Machine-learning estimates:

When Rb3GdSn3P3AuO15 (P1) is calculated with ML-r2SCAN, the shear modulus is 15.6 GPa.
We ran ML-r²SCAN+rVV10 on Pt8Ni3Ga3Zn8La6 (Pnnm) and found that its shear modulus is 32.8 GPa.
When Ni5Fe11 (Pmma) is calculated with ML-r2SCAN, the shear modulus is 65 GPa.
When Ta2NaC3 (P2/m) is calculated with ML-r2SCAN, the shear modulus is 89 GPa.